Machine-learning estimates, not calculations

compound  functional  remark  result
Pm-3m BaNbO3(110) on F-43m SiGe(110)  ML-estimated r2SCAN+rVV10  this method failed a lab check: work of separation  work of separation (WoS) 1.8 J/m^2
hexagonal WN(0001) deposited on hexagonal ZrNi3(0001)  ML-estimated r2SCAN+rVV10  -  work of separation (WoS) 5.2 J/m^2
fcc Rh(110) deposited on TiO2(101) (P42/mnm)  ML-estimated r2SCAN+rVV10  this method failed a lab check: work of separation  work of separation (WoS) 1.9 J/m^2
hexagonal Ti2InN(10-10) deposited on tetragonal NbTe4(110)  ML-estimated r2SCAN+rVV10  -  work of separation (WoS) 1 J/m^2
Fm-3m YH2(110) on Fm-3m Al(100)  ML-estimated r2SCAN+rVV10  -  work of separation (WoS) 1.4 J/m^2
Fm-3m TaC(100) on C2/m NbAs2(20-1)  ML-estimated r2SCAN+rVV10  -  work of separation (WoS) 1.4 J/m^2
D03 Fe3Si(111) deposited on trigonal Co2AlSi2(01-11)  ML-estimated r2SCAN+rVV10  -  work of separation (WoS) 3.9 J/m^2
cubic ScPt(110) deposited on tetragonal Pd4Se(100)  ML-estimated r2SCAN+rVV10  -  work of separation (WoS) 3.6 J/m^2
Os(0001) on Ti2N(110) (anti-rutile structure)  ML-estimated r2SCAN+rVV10  this method has passed no lab check, and failed one on pairs that react  interfacial cleavage energy 4.2 J/m^2
tetragonal CuAl2(101) deposited on CsCl-type YbPd(110)  ML-estimated r2SCAN+rVV10  -  work of separation (WoS) 2.6 J/m^2
orthorhombic TiP2S6(100) deposited on α-CdP2(100)  ML-estimated r2SCAN+rVV10  -  work of separation (WoS) 0.3 J/m^2
monoclinic Nb2Se(001) deposited on rhombohedral LiPb(11-20)  ML-estimated r2SCAN+rVV10  -  work of separation (WoS) 0.8 J/m^2
F-43m ZnSe(110) on Pnma MoO3(100)  ML-estimated r2SCAN+rVV10  -  work of separation (WoS) 0.3 J/m^2
cubic LaRh2(111) deposited on orthorhombic BaSiO3(001)  ML-estimated r2SCAN+rVV10  this method failed a lab check: work of separation  work of separation (WoS) 1.1 J/m^2
cubic LaRu2(111) deposited on orthorhombic GdAlO3(110)  ML-estimated r2SCAN+rVV10  this method failed a lab check: work of separation  work of separation (WoS) 2.1 J/m^2
orthorhombic Nb3B4(101) deposited on monoclinic TaTe2(20-1)  ML-estimated r2SCAN+rVV10  -  work of separation (WoS) 1.8 J/m^2
hexagonal Cr2AlC(10-10) deposited on tetragonal SrWO4(101)  ML-estimated r2SCAN+rVV10  this method failed a lab check: work of separation  work of separation (WoS) 0.8 J/m^2
cubic MgAu(110) deposited on TaN(10-10) (P-62m)  ML-estimated r2SCAN+rVV10  -  work of separation (WoS) 2.7 J/m^2
Sr(111) on top of SrHfO3(001)  ML-estimated r2SCAN+rVV10  this method failed a lab check: a work of adhesion's change between two substrates  interfacial cleavage energy 0.9 J/m^2
Immm Na2PtO2(011) on Ibam SiSe2(110)  ML-estimated r2SCAN+rVV10  -  work of separation (WoS) 0.4 J/m^2
tetragonal Sn(100) deposited on monoclinic Ti8Se3(20-1)  ML-estimated r2SCAN+rVV10  -  work of separation (WoS) 3.2 J/m^2
orthorhombic YGe(010) deposited on orthorhombic Rb2S3(110)  ML-estimated r2SCAN+rVV10  this method failed a lab check: work of separation  work of separation (WoS) 1.2 J/m^2
Pm-3m LaPb3(100) on F-43m AlP(100)  ML-estimated r2SCAN+rVV10  this method failed a lab check: work of separation  work of separation (WoS) 1.5 J/m^2
α-Pt2Si(100) deposited on rock-salt KH(110)  ML-estimated r2SCAN+rVV10  this method failed a lab check: work of separation  work of separation (WoS) 1.2 J/m^2